Surrogate-model predictions

According to ML-predicted r2SCAN+rVV10, 4H SiC(11-20) grown on RbAlF4(001) [P4/mbm] has an interface separation energy of 0.23 J/m2.

According to ML-predicted r2SCAN+rVV10, the Tl(0001)–ZrSi2(001) interface (remark: this method has passed no lab check, and failed one on pairs that react) has a work of interfacial separation per unit area of 1.23 J/m2.

According to ML-predicted r2SCAN+rVV10, PbTe(100) [Fm-3m] grown on NiSi3P4(100) [I-42m] has an interface separation energy of 0.46 J/m2.

According to ML-predicted r2SCAN+rVV10, Sr2ZnN2(110) [I4/mmm] grown on BaO(100) [Fm-3m] has an interface separation energy of 0.59 J/m2.

According to ML-predicted r2SCAN+rVV10, Pm-3m ScAl3(110) on Pnma PdSi(101) has an interface separation energy of 2.74 J/m2.

At the ML-predicted r2SCAN+rVV10 level, InBi(001) [P4/nmm] grown on MgPd(110) [Pm-3m] shows an interface separation energy of 1.04 J/m2.

According to ML-predicted r2SCAN+rVV10, Au(111) [Fm-3m] grown on FeSe2(010) [Pnnm] (remark: this method failed a lab check: work of separation) has an interface separation energy of 1.07 J/m2.

According to ML-predicted r2SCAN+rVV10, Ca(110) [Fm-3m] grown on ZrN(100) [Fm-3m] has an interface separation energy of 1.11 J/m2.